Surrogate-model predictions

At the ML-predicted r2SCAN+rVV10 level, P-421c Pd4S(100) on Pm-3m HoTl(110) shows an interface separation energy of 3.51 J/m2.
According to ML-predicted r2SCAN+rVV10, R3m CsGeI3(11-20) covered by C2/m TaSb2(10-1) (remark: this method failed a lab check: work of separation) has an interface separation energy of 0.34 J/m2.
According to ML-predicted r2SCAN+rVV10, Pmmn Cu3Al(001) covered by Pm-3m ScAl3(100) has an interface separation energy of 2.78 J/m2.
According to ML-predicted r2SCAN+rVV10, I-42d CuInS2(101) covered by P6222 TaGe2(10-10) (remark: this method failed a lab check: work of separation) has an interface separation energy of 1.56 J/m2.
According to ML-predicted r2SCAN+rVV10, Pnnm FeSe2(010) covered by Pnma NiSi(001) (remark: this method failed a lab check: work of separation) has an interface separation energy of 1.72 J/m2.
At the ML-predicted r2SCAN+rVV10 level, F-43m BAs(110) covered by F-43m NbFeSb(110) shows an interface separation energy of 2.01 J/m2.
At the ML-predicted r2SCAN+rVV10 level, Pnma SrCO3(101) covered by Fm-3m KF(100) shows an interface separation energy of 0.54 J/m2.
According to ML-predicted r2SCAN+rVV10, I-42d MgGeP2(110) on P-3m1 Nd2O3(0001) has an interface separation energy of 1.04 J/m2.
According to ML-predicted r2SCAN+rVV10, P6/mmm AlB2(0001) covered by P63/mmc Tc(10-10) has an interface separation energy of 4.47 J/m2.
According to ML-predicted r2SCAN+rVV10, Pm-3m BaSnO3(110) covered by P6422 TaSi2(0001) (remark: this method failed a lab check: work of separation) has an interface separation energy of 2.6 J/m2.
At the ML-predicted r2SCAN+rVV10 level, C2/c LuNbO4(22-1) covered by Fm-3m Al(110) (remark: this method failed a lab check: work of separation) shows an interface separation energy of 1.01 J/m2.
According to ML-predicted r2SCAN+rVV10, Fm-3m GeTe(100) covered by F-43m BN(100) has an interface separation energy of 0.55 J/m2.
At the ML-predicted r2SCAN+rVV10 level, Pnma CoB(210) on P63/mmc MgMoN2(10-10) (remark: this method failed a lab check: work of separation) shows an interface separation energy of 2.01 J/m2.
At the ML-predicted r2SCAN+rVV10 level, P4/nmm HfSiS(001) on Pm-3m Ni3Si(110) shows an interface separation energy of 2.26 J/m2.
According to ML-predicted r2SCAN+rVV10, I4/m Nb4N5(001) on Pm-3m LaSn3(100) has an interface separation energy of 2.1 J/m2.
According to ML-predicted r2SCAN+rVV10, P-1 CaGe2O5(010) covered by I4/mmm Y2BiO2(001) (remark: this method failed a lab check: work of separation) has an interface separation energy of 1.33 J/m2.
According to ML-predicted r2SCAN+rVV10, Fd-3m Fe3O4(111) covered by Fm-3m LaSe(100) has an interface separation energy of 2.21 J/m2.
According to ML-predicted r2SCAN+rVV10, I4/mmm Na2HgO2(001) covered by Cmcm Hf3AlN(021) (remark: this method failed a lab check: work of separation) has an interface separation energy of 2.45 J/m2.
According to ML-predicted r2SCAN+rVV10, Fd-3m HfMo2(110) covered by R-3m PdCoO2(0001) has an interface separation energy of 5.74 J/m2.
According to ML-predicted r2SCAN+rVV10, Cmcm CaTi2O4(010) covered by P63/mmc Ru(10-10) has an interface separation energy of 2.96 J/m2.
According to ML-predicted r2SCAN+rVV10, Fd-3m NdPt2(110) covered by P6/mmm MgB2(10-11) has an interface separation energy of 2.9 J/m2.
At the ML-predicted r2SCAN+rVV10 level, I41md NbAs(101) on Fm-3m Li3Sb(100) (remark: this method failed a lab check: work of separation) shows an interface separation energy of 1.29 J/m2.
According to ML-predicted r2SCAN+rVV10, Pnnm Ti2Se(110) on Im-3m Nb(110) has an interface separation energy of 3.49 J/m2.
At the ML-predicted r2SCAN+rVV10 level, C2/m CoGe(100) on Fm-3m SrO(100) (remark: this method failed a lab check: work of separation) shows an interface separation energy of 1.21 J/m2.